Estimates from a network trained on simulations for real and hypothetical materials (not simulated directly).

We ran ML-r2SCAN meta-GGA on Mg<sub>3</sub>Fe<sub>2</sub>Ge<sub>3</sub> in P6<sub>3</sub>/mcm and found that its vibrational free energy at 1000 K is -357 meV atom⁻¹.
We ran ML-r2SCAN+rVV10 on KHZrO<sub>3</sub> in P2<sub>1</sub>/c and found that its vibrational free energy at 1000 K is -178 meV atom⁻¹.
When CdSiCl2 in Pna21 is calculated with ML-r2SCAN meta-GGA, the vibrational free energy at 1000 K is -447 meV atom⁻¹.
When Mn<sub>4</sub>BiAsPtO<sub>14</sub> in Cmmm is calculated with ML-r2SCAN+U, the vibrational free energy at 1000 K is -185 meV atom⁻¹.
When AsS (arsenic monosulfide) in P-1 is calculated with ML-r2SCAN+rVV10, the vibrational free energy at 1000 K is -392 meV atom⁻¹.
We ran ML-r2SCAN meta-GGA on Hf<sub>3</sub>S<sub>3</sub>N<sub>2</sub> in Cm and found that its vibrational free energy at 1000 K is -288 meV atom⁻¹.
When Ag<sub>2</sub>Ti<sub>2</sub>S<sub>5</sub> in P-3m1 is calculated with ML-r2SCAN+rVV10, the vibrational free energy at 1000 K is -389 meV atom⁻¹.
We ran ML-r2SCAN meta-GGA on MgSnTeO<sub>6</sub> in P-31c and found that its vibrational free energy at 1000 K is -178 meV atom⁻¹.
When KAg<sub>2</sub>InV<sub>2</sub>O<sub>8</sub> in P-3 is calculated with ML-r2SCAN+U, the vibrational free energy at 1000 K is -295 meV atom⁻¹.
When La3MnS6 in Cmc21 is calculated with ML-r2SCAN+rVV10, the vibrational free energy at 1000 K is -394 meV atom⁻¹.
When Ca<sub>2</sub>Te<sub>2</sub>PbSe<sub>4</sub> in I4/mcm is calculated with ML-r2SCAN+rVV10, the vibrational free energy at 1000 K is -504 meV atom⁻¹.
We ran ML-r2SCAN+rVV10 on Ho<sub>6</sub>CoBi<sub>2</sub> in P-62m and found that its vibrational free energy at 1000 K is -534 meV atom⁻¹.
We ran ML-r2SCAN meta-GGA on LaAg<sub>2</sub>TeMo<sub>2</sub>O<sub>11</sub> in P2<sub>1</sub>/c and found that its vibrational free energy at 1000 K is -266 meV atom⁻¹.
We ran ML-r2SCAN meta-GGA on SrTiGeS5 in P21/c and found that its vibrational free energy at 1000 K is -348 meV atom⁻¹.
We ran ML-r2SCAN+rVV10 on SnS in P-62c and found that its vibrational free energy at 1000 K is -447 meV atom⁻¹.
When Cu2LuAlO5 in R3 is calculated with ML-r2SCAN meta-GGA, the vibrational free energy at 1000 K is -219 meV atom⁻¹.